Output of a DFT surrogate for materials that may not exist (not first-principles results):

[ML-r2SCAN meta-GGA] amorphous SiO2/HfO2 with a mixed-oxide dipole layer (75% V, 25% Tb) (remark: a learned potential made the glass; this method failed a lab check; the HfO2 is largely crystalline): Vth shift = -0.222 V